| compound | symmetry | case | method | remark | result |
|---|---|---|---|---|---|
| K3SiS5 | Pnma | (100)-oriented surface, from the bulk band edges | ML-DFT-HSE06 | - | ionization potential 4.93 eV |
| ScPt/InAlAs2(001) metal-semiconductor junction | - | - | ML-r²SCAN with HSE06 band edges | this method failed a lab check | electron barrier 0.36 eV |
| Cmcm YGe3(010)/Fm-3m TaN(100) interface | - | - | ML-r²SCAN+rVV10 | this method failed a lab check | work of separation 2.11 J/m² |
| Ag3Au4Al | I4/mmm | - | ML-DFT-HSE06 | - | estimated band gap 0.00 eV |
| Y(0001) on SnO2(100) (rutile structure) | - | - | ML-r²SCAN+rVV10 with HSE06 band edges | - | electron barrier -0.52 eV |
| Ta2O5–SiO2–Y2O3 glass (31.4 mol% Ta2O5, 57.1 mol% SiO2, 11.4 mol% Y2O3) | - | - | an ML model of a learned potential | - | density 4.99 g/cm³ |
| La2NiTi3O10 | I-4m2 | - | ML-DFT-HSE06 | - | electronic permittivity 4.88 |
| Si0.67Al0.2La0.13O1.38N0.3 glass | - | - | ML-DFT-r2SCAN | a learned potential made the glass | estimated gap with tail states 3.54 eV |
| Li2MgZrO4 | P-4m2 | neutral Vac_{O}, O-rich | ML-DFT-r2SCAN | - | defect formation energy 6.87 eV |
| In2SiO5 | Pnnm | Vac_{In} | ML-DFT-HSE06 | further charges may be stable | transition level above valence band (0/-1) 1.81 eV |
| Ba6Ca3Sc2Ti8O28 | I4mm | Vac_{Ba} migration, ion charge: 2, path: the easiest | ML-HSE06 on a learned potential's paths | - | migration barrier 4.01 eV |
| Ba3Zn6Ga6Co2Cu3 | Cmmm | - | ML-r²SCAN+rVV10 | - | estimated band gap 0.00 eV |
| ScGa3N4 | Cm | Mg_{Sc}, in the growth that favours it most | ML-r²SCAN with HSE06 band edges | further charges may be stable | formation energy with Fermi level in mid gap -0.03 eV |
| Im-3m Ra(100)/P4mm PbTiO3(100) contact | - | - | ML-r²SCAN+rVV10 with HSE06 band edges | this method failed a lab check | electron barrier 0.15 eV |
| Ti5Sn3/Si(001) metal-semiconductor junction, with interfacial W | - | - | ML-DFT-r2SCAN | - | interface energy 0.27 J/m² |
| CaGeO3/Ca0.5Pb0.5Hf0.75Ti0.25O3 on SrTiO3(001) | - | - | an ML model of a dielectric-dependent hybrid with spin–orbit coupling | this method failed a lab check | electron barrier from the first layer into the second 1.02 eV |
| MgPd2Ir2 | P-3m1 | (01-11)-oriented surface | ML-DFT-r2SCAN | - | surface energy 1.71 J/m² |
| Fm-3m RbBr(100) deposited on R-3m AgScO2(01-12) | - | - | ML-r²SCAN+rVV10 with HSE06 band edges | - | valence offset (film less substrate) -1.29 eV |
| F-43m AlP(110) deposited on Pnma SrGd2O4(100) | - | - | ML-r²SCAN+rVV10 with HSE06 band edges | 4f levels left out | valence offset (film less substrate) 1.09 eV |
| Rb2TaTl8W2Au2 | R3 | - | ML-DFT-r2SCAN | - | estimated band gap 0.00 eV |
| Cu(001)/LaOCl(001) stack | - | - | ML-r²SCAN+rVV10 with HSE06 band edges | - | electron barrier 1.57 eV |
| Sr4CrFe7Si8 | I4/mmm | - | ML-DFT-r2SCAN | - | plasma frequency 1.74 eV |
| Hf2Al | P63/mmc | - | ML-DFT-r2SCAN | - | estimated band gap 0.00 eV |
| Tb5Ag3B5Pd10Pt2 | P-4m2 | - | ML-DFT-r2SCAN | - | resistivity at 300 K 38.1 μΩ cm |